ordered TlIn0.5Ga0.5O3 (P2_1/c, #14) by ML-r2SCAN => bulk modulus 172 GPa
Tc2WSi (331) surface (Fm-3m, #225) by ML-r2SCAN => surface energy 2.91 J/m²
Sr2Ba2P2O (I4/mmm) by ML-r2SCAN => shear modulus 30.1 GPa
ScFe2Ba3O9 (P2/m, #10), neutral vacant barium site, Ba-rich by ML-r²SCAN+U => formation energy 9.20 eV
ordered Ca2Mg0.5Hg0.5As2 (F-43m, #216) by ML-r²SCAN+rVV10, quasi-harmonic to first order => mean linear thermal expansion at 300 K by r2SCAN 9.5 10⁻⁶/K
GaZnAlSi2O8 (P-3c1, #165) by ML-r2SCAN => mean lattice thermal conductivity with one isotope of each element at 300 K by the Boltzmann equation in r2SCAN 7.7 W/(m K)
AlInSr2O5 (P-1, #2) by ML-r2SCAN => static dielectric constant 12.4
C-doped hcp-Co at 800 K by ML-r2SCAN => free energy of segregation to grain boundaries -0.54 eV
La7AsP6 (P3m1, #156), nickel interstitial defect by an ML model of the study of a defect (r²SCAN, against HSE06's band edges) (remark: further charges may be stable) => defect's formation energy in mid-gap, under the growth that favours it 0.83 eV
SnCa3SeS4 (P-1, #2) by ML-HSEsol => electronic permittivity 5.18
AgSnO5As (C2/c, #15), interstitial arsenic diffusion, ion charge: 2, path: the easiest by ML-HSE06 on a learned potential's paths => migration barrier 1.04 eV
NbZn3/gallium arsenide (110) interface by ML-r²SCAN with HSE06 band edges (remark: this method failed a lab check) => electron barrier 0.59 eV
ScAl3O (100) surface (Pm-3m, #221) by ML-r²SCAN+rVV10 => surface energy 0.98 J/m²
largely disordered Ca3Sr electrode on a-Al2O3, with 7 O/nm² at the interface by ML-r2SCAN (remark: a learned potential made the glass; this method failed a lab check) => effective work function 3.16 eV
Ni4CaO8 (R-3m, #166), oxygen vacancy migration, ion charge: -2, path: the easiest by ML-r²SCAN+U on a learned potential's paths => migration barrier 1.60 eV
Cs2Te2O7 (001) surface (C2/m, #12), from the bulk band edges by ML-r2SCAN => ionization energy 6.19 eV
ZrHf2S6 (P6_3/mcm, #193), zirconium-site nickel, in the growth that favours it most by ML-r²SCAN+rVV10 with HSE06 band edges (remark: further charges may be stable) => formation energy with Fermi level in mid gap 1.80 eV
TiCd2S4 (Fd-3m, #227) by ML-r2SCAN => formation energy -0.97 eV per atom
kesterite SnZnAg2Te4, vacant silver site by ML-HSE06 (remark: further charges may be stable) => transition level above valence band (0/-1) 0.04 eV
Sn4CuNb5 (P4/mmm, #123) by ML-r²SCAN+rVV10 => shear modulus 68 GPa
AuLiF4 (C2/c, #15), fluorine-site oxygen, in the growth that favours it most by ML-r²SCAN with HSE06 band edges (remark: further charges may be stable) => formation energy with Fermi level in mid gap 2.19 eV
amorphous Si63Cr37 oxynitride with 12% N by ML-r2SCAN (remark: a learned potential made the glass) => formation energy -2.54 eV/atom
KHCO2 (Pnna, #52), vacant oxygen site by ML-HSE06 (remark: further charges may be stable) => transition level above valence band (0/-1) 5.97 eV
Ba2Be3As2O2 (I4/mmm), (112) surface by ML-r2SCAN => surface energy 0.59 J/m²
Bi6Gd2Sb7PO32 (001) surface (P2_12_12_1, #19) by ML-r2SCAN => ionization energy 6.16 eV
Y3In on amorphous HfO2 by ML-r2SCAN (remark: a learned potential made the glass; this method failed a lab check) => effective work function 3.28 eV
Ba6RuSb2 (Fm-3m), (110) surface by ML-r²SCAN+rVV10 => work function 2.26 eV
K3Ca2TeS6 (P-1) by ML-r²SCAN+rVV10 => electron effective mass 2.06 electron masses
Sr0.5Pb0.5TiO3/BaSnO3 on LSAT(001) by an ML model of a dielectric-dependent hybrid with spin–orbit coupling (remark: this method failed a lab check) => electron barrier from the first layer into the second -0.44 eV
TiCu2Al/CdZnTe2(001) interface by ML-r2SCAN => interface energy 0.87 J/m²
PbSbO5P (P-1, #2) by ML-r2SCAN => electronic permittivity by r2SCAN 3.95
InSc3Te6 (110) surface (Cmc2_1, #36), from the bulk band edges by ML-HSE06 => ionization energy 5.36 eV